Estimates from a network trained on simulations for known or invented materials (not first-principles results).

With ML-r2SCAN+rVV10, we obtain for bilayer BiBr3 (remark: this method failed a lab check) a work of separation of 0.179 J/m². With ML-r2SCAN+rVV10, we obtain for LiB(OH)4 in bilayer form (remark: this method failed a lab check) a work of separation of 0.574 J/m². Calculations on SnSe in bilayer form with ML-r2SCAN+rVV10 (remark: this method failed a lab check) yield a work of separation of 0.494 J/m². With ML-r2SCAN+rVV10, we obtain for TaTe4Br in bilayer form (remark: this method failed a lab check) a work of separation of 0.300 J/m². With ML-r2SCAN+rVV10, we obtain for Sb2S2Se in bilayer form (remark: this method failed a lab check) a work of separation of 0.297 J/m². With ML-r2SCAN+rVV10, we obtain for Ni2BiSe2 in bilayer form (remark: this method failed a lab check) a work of separation of 0.483 J/m². With ML-r2SCAN+rVV10, we obtain for bilayer ThZrTe4 (remark: this method failed a lab check) a work of separation of 0.283 J/m². With ML-r2SCAN+rVV10, we obtain for bilayer Li2WS4 (remark: this method failed a lab check) a work of separation of 0.179 J/m². With ML-r2SCAN+rVV10, we obtain for bilayer PbPt2Se4 (remark: this method failed a lab check) a work of separation of 0.453 J/m². With ML-r2SCAN+rVV10, we obtain for AgTeI in bilayer form (remark: this method failed a lab check) a work of separation of 0.276 J/m². Calculations on PI3 in bilayer form with ML-r2SCAN+rVV10 (remark: this method failed a lab check) yield a work of separation of 0.202 J/m². Calculations on ZnBr2 in bilayer form with ML-r2SCAN+rVV10 (remark: this method failed a lab check) yield a work of separation of 0.189 J/m².